Surrogate-model predictions

{"formula": "Ni", "case": "substitutional O on the Ni sublattice diffusing with a Ni vacancy, fcc", "xc": "estimated r2SCAN", "energy barrier for diffusion (excluding formation) [eV]": 1.04}
{"formula": "BeO", "sg": "P63mc", "case": "interstitially diffusing Ta with charge +2, wurtzite", "xc": "ML-r2SCAN", "kinetic barrier to long-range diffusion [eV]": 2.05}
{"formula": "rhombohedral LaAlO3", "case": "interstitial Ca atoms carrying total charge +2", "xc": "ML-r2SCAN", "migration barrier [eV]": 1.55}
{"formula": "SiC", "sg": "F-43m", "case": "I migration by the interstitial mechanism, 3C, charge +3", "xc": "ML-r2SCAN", "activation energy for migration [eV]": 3.11}
{"formula": "WS2", "sg": "P63/mmc", "case": "Hf migration by the interstitial mechanism, bulk 2H, charge +2", "xc": "ML-predicted r2SCAN", "kinetic barrier to long-range diffusion [eV]": 1.46}
{"formula": "InGaZnO4", "sg": "P2/m", "case": "migration of interstitial aluminum, ordered crystalline, charge +1", "xc": "ML-predicted r2SCAN", "hopping barrier for long-range diffusion [eV]": 1.3}
{"formula": "Sc2O3", "case": "interstitial As carrying total charge +1, bixbyite", "xc": "surrogate r2SCAN", "migration energy [eV]": 1.45}
{"formula": "SiGe", "case": "Co interstitial [0], ordered zinc-blende", "xc": "estimated HSE06", "kinetic barrier to long-range diffusion [eV]": 0.39}